Note: every value here is a machine-learned estimate of the named method's result; none was calculated or measured. Some random noise has been added.

Question: For Ti on Si(110) with a single Mg atom replacing Si at the interface (remark: an idealized interface), what is the interface segregation energy (lowest-energy interface site minus semiconductor bulk site) in ML-estimated r2SCAN? Answer: -3.3 eV.
Here the interface segregation energy (lowest-energy interface site minus semiconductor bulk site) for the N-on-Si substitution at the amorphous Ba0.8La0.2O1.1/Si(001) interface (remark: an idealized interface; a learned potential made the glass) is given by ML-estimated r2SCAN as -2.3 eV.
As for the Mn_i defect sitting between the CoSi2 (fluorite type) film and the Si(110) surface (remark: an idealized interface), the interface segregation energy with ML-estimated r2SCAN comes out at -3.1 eV.
What does ML-estimated r2SCAN give for the segregation energy per dopant atom of a substitutional N atom placed at the Ti5Sn3 (relaxed from COD 1541129)-on-Si(111) interface (remark: an idealized interface)? -3.4 eV.
Evaluating the segregation energy (best interface site versus semiconductor bulk, negative values favour pile-up) for an interstitial vanadium atom placed at the Al-on-SiGe(110) interface (remark: an idealized interface) with ML-estimated r2SCAN gives -3.0 eV.
